Machine-learning estimates, not calculations

* Cu₃Au (110)/FePt (100) interface: ML-predicted r2SCAN+rVV10 work of separation 4.26 J/m²
* Al (111)/W₂B (101) (CuAl2 type): ML-predicted r2SCAN+rVV10 (remark: this method has passed no lab check, and failed one on pairs that react) work of separation 3.95 J/m²